ML estimates for real and hypothetical materials

According to ML-r²SCAN with hybrid band edges, the amorphous Y₂O₃–InGaP₂ interface (remark: a learned potential made the glass; this method failed a lab check) has a ΔEc (Y₂O₃ relative to InGaP₂) of 1.6 eV.
At the ML-r²SCAN with hybrid band edges level, the amorphous TiSiO₄–GaN interface (remark: a learned potential made the glass; this method failed a lab check) shows a ΔEc (TiSiO₄ relative to GaN) of 1.7 eV.
According to ML-r²SCAN with hybrid band edges, the amorphous Sm₀.₉Si₀.₁S₁.₅₅–4H-SiC interface (remark: a learned potential made the glass; this method failed a lab check; 4f levels left out) has a ΔEc (Sm₀.₉Si₀.₁S₁.₅₅ relative to 4H-SiC) of 0.0 eV.
According to ML-r²SCAN with hybrid band edges, the amorphous Ti₀.₉Sn₀.₁O₂–monolayer MoTe₂ interface (remark: a learned potential made the glass; this method failed a lab check) has a ΔEc (Ti₀.₉Sn₀.₁O₂ relative to MoTe₂) of -0.1 eV.
At the ML-r²SCAN with hybrid band edges level, amorphous RuZrO4 on monolayer MoS2 (remark: a learned potential made the glass; this method failed a lab check) shows a ΔEc (RuZrO₄ relative to MoS₂) of 0.6 eV.
At the ML-r²SCAN with hybrid band edges level, the amorphous Hf₀.₉Pr₀.₁O₁.₆₇N₀.₁₉–3C-SiC interface (remark: a learned potential made the glass; this method failed a lab check; 4f levels left out) shows a ΔEc (Hf₀.₉Pr₀.₁O₁.₆₇N₀.₁₉ relative to 3C-SiC) of 2.2 eV.
According to ML-r²SCAN with hybrid band edges, the amorphous ScO₁.₂₉N₀.₁₄–GaN interface (remark: a learned potential made the glass; this method failed a lab check) has a ΔEc (Sc₁O₁.₂₉N₀.₁₄ relative to GaN) of 1.5 eV.
At the ML-r²SCAN with hybrid band edges level, the amorphous Hf₀.₉Zn₀.₁O₁.₆₃N₀.₁₈–4H-SiC interface (remark: a learned potential made the glass; this method failed a lab check) shows a ΔEc (Hf₀.₉Zn₀.₁O₁.₆₃N₀.₁₈ relative to 4H-SiC) of 0.6 eV.
At the ML-r²SCAN with hybrid band edges level, the amorphous B₀.₆Hf₀.₄O₁.₇–monolayer MoTe₂ interface (remark: a learned potential made the glass; this method failed a lab check) shows a ΔEc (B₀.₆Hf₀.₄O₁.₇ relative to MoTe₂) of 2.1 eV.
According to ML-r²SCAN with hybrid band edges, the amorphous GaTbO₃–GaN interface (remark: a learned potential made the glass; this method failed a lab check; 4f levels left out) has a ΔEc (GaTbO₃ relative to GaN) of 1.0 eV.
At the ML-r²SCAN with hybrid band edges level, amorphous GaTaO4 on SiGe3 (remark: a learned potential made the glass; this method failed a lab check) shows a ΔEc (GaTaO₄ relative to SiGe₃) of 1.4 eV.
According to ML-r²SCAN with hybrid band edges, the amorphous Ga₀.₆Nb₀.₄O₁.₉–4H-SiC interface (remark: a learned potential made the glass; this method failed a lab check) has a ΔEc (Ga₀.₆Nb₀.₄O₁.₉ relative to 4H-SiC) of 0.0 eV.
According to ML-r²SCAN with hybrid band edges, the amorphous Si₂Nd₂O₇–monolayer WS₂ interface (remark: a learned potential made the glass; this method failed a lab check; 4f levels left out) has a ΔEc (Si₂Nd₂O₇ relative to WS₂) of 2.8 eV.
At the ML-r²SCAN with hybrid band edges level, the amorphous Sc₀.₅Ti₀.₅O₁.₀₇N₀.₄₆–InP interface (remark: a learned potential made the glass; this method failed a lab check) shows a ΔEc (Sc₀.₅Ti₀.₅O₁.₀₇N₀.₄₆ relative to InP) of 1.3 eV.
At the ML-r²SCAN with hybrid band edges level, amorphous Al0.8Nd0.2O1.09N0.27 on monolayer WS2 (remark: a learned potential made the glass; this method failed a lab check; 4f levels left out) shows a ΔEc (Al₀.₈Nd₀.₂O₁.₀₉N₀.₂₇ relative to WS₂) of 2.2 eV.
At the ML-r²SCAN with hybrid band edges level, the amorphous Ta₀.₈Sn₀.₂O₂.₄–monolayer MoS₂ interface (remark: a learned potential made the glass; this method failed a lab check) shows a ΔEc (Ta₀.₈Sn₀.₂O₂.₄ relative to MoS₂) of 1.0 eV.
At the ML-r²SCAN with hybrid band edges level, the amorphous Mg₀.₇Ti₀.₃O₁.₃–GaN interface (remark: a learned potential made the glass; this method failed a lab check) shows a ΔEc (Mg₀.₇Ti₀.₃O₁.₃ relative to GaN) of 1.2 eV.
At the ML-r²SCAN with hybrid band edges, after melting in r²SCAN level, the amorphous Y₀.₈Ti₀.₂O₁.₆–Ge interface (remark: this method failed a lab check) shows a ΔEc (Y₀.₈Ti₀.₂O₁.₆ relative to Ge) of 2.4 eV.
According to ML-r²SCAN with hybrid band edges, after melting in r²SCAN, amorphous Al0.5Sn0.5O1.5N0.17 on Ge (remark: this method failed a lab check) has a ΔEc (Al₀.₅Sn₀.₅O₁.₅N₀.₁₇ relative to Ge) of 0.4 eV.
According to ML-r²SCAN with hybrid band edges, the amorphous Zr₀.₉B₀.₁O₁.₉₅–Si interface (remark: a learned potential made the glass; this method failed a lab check) has a ΔEc (Zr₀.₉B₀.₁O₁.₉₅ relative to Si) of 1.2 eV.
At the ML-r²SCAN with hybrid band edges level, the amorphous Al₂Ti₂O₇–InGaAs₂ interface (remark: a learned potential made the glass; this method failed a lab check) shows a ΔEc (Al₂Ti₂O₇ relative to InGaAs₂) of 1.9 eV.
According to ML-r²SCAN with hybrid band edges, the amorphous Y₀.₇Zr₀.₃O₁.₄₁N₀.₁₆–monolayer MoS₂ interface (remark: a learned potential made the glass; this method failed a lab check) has a ΔEc (Y₀.₇Zr₀.₃O₁.₄₁N₀.₁₆ relative to MoS₂) of 3.0 eV.
At the ML-r²SCAN with hybrid band edges level, the amorphous Y₂Ti₂O₇–Si interface (remark: a learned potential made the glass; this method failed a lab check) shows a ΔEc (Y₂Ti₂O₇ relative to Si) of 0.8 eV.
According to ML-r²SCAN with hybrid band edges, amorphous Si0.7Nd0.3O1.85 on In2AsP (remark: a learned potential made the glass; this method failed a lab check; 4f levels left out) has a ΔEc (Si₀.₇Nd₀.₃O₁.₈₅ relative to In₂AsP) of 4.0 eV.
At the ML-r²SCAN with hybrid band edges level, amorphous Mg1S0.61N0.26 on monolayer WSe2 (remark: a learned potential made the glass; this method failed a lab check) shows a ΔEc (Mg₁S₀.₆₁N₀.₂₆ relative to WSe₂) of 1.5 eV.
According to ML-r²SCAN with hybrid band edges, the amorphous La₀.₉Er₀.₁O₁.₅–4H-SiC interface (remark: a learned potential made the glass; this method failed a lab check; 4f levels left out) has a ΔEc (La₀.₉Er₀.₁O₁.₅ relative to 4H-SiC) of 0.0 eV.
At the ML-r²SCAN with hybrid band edges level, the amorphous Ti₀.₈Hf₀.₂O₁.₄₅N₀.₃₆–GaN interface (remark: a learned potential made the glass; this method failed a lab check) shows a ΔEc (Ti₀.₈Hf₀.₂O₁.₄₅N₀.₃₆ relative to GaN) of 0.3 eV.
According to ML-r²SCAN with hybrid band edges, amorphous Sc0.8Hf0.2O0.97N0.42 on InAlAs2 (remark: a learned potential made the glass; this method failed a lab check) has a ΔEc (Sc₀.₈Hf₀.₂O₀.₉₇N₀.₄₂ relative to InAlAs₂) of 1.3 eV.
According to ML-r²SCAN with hybrid band edges, the amorphous Al₀.₅Si₀.₅O₀.₇N₀.₇–4H-SiC interface (remark: a learned potential made the glass; this method failed a lab check) has a ΔEc (Al₀.₅Si₀.₅O₀.₇N₀.₇ relative to 4H-SiC) of 1.3 eV.
According to ML-r²SCAN with hybrid band edges, the amorphous Si₀.₇Ga₀.₃O₁.₃₅N₀.₃₄–GaN interface (remark: a learned potential made the glass; this method failed a lab check) has a ΔEc (Si₀.₇Ga₀.₃O₁.₃₅N₀.₃₄ relative to GaN) of 2.5 eV.
At the ML-r²SCAN with hybrid band edges level, the amorphous Sc₀.₉Be₀.₁O₁.₂₄N₀.₁₄–GaN interface (remark: a learned potential made the glass; this method failed a lab check) shows a ΔEc (Sc₀.₉Be₀.₁O₁.₂₄N₀.₁₄ relative to GaN) of 1.6 eV.
According to ML-r²SCAN with hybrid band edges, the amorphous Ti₀.₉La₀.₁O₁.₁₉N₀.₅₁–4H-SiC interface (remark: a learned potential made the glass; this method failed a lab check) has a ΔEc (Ti₀.₉La₀.₁O₁.₁₉N₀.₅₁ relative to 4H-SiC) of -0.8 eV.